* low-temperature LiGaSi<sub>2</sub>O<sub>6</sub> clinopyroxene: ML-r2SCAN (remark: without LO-TO splitting) top zone-centre optical mode 1100 cm-1